Output of a DFT surrogate (not simulated directly)

ML-DFT-r2SCAN predicts that SnNi₂Ba [Pmmn, no. 59] has a cohesion energy of 4.0 eV atom⁻¹. ML-DFT-r2SCAN predicts that Mg6Co7Te3P7 [P2/m] has a cohesion energy of 3.8 eV atom⁻¹. ML-DFT-r2SCAN predicts that CrMoSi₄ [C2/m, no. 12] has a cohesion energy of 5.0 eV atom⁻¹. ML-DFT-r2SCAN predicts that Hf₅ZrSi₅Os₂Pt [Fm3̄m, no. 225] has a cohesion energy of 6.8 eV atom⁻¹.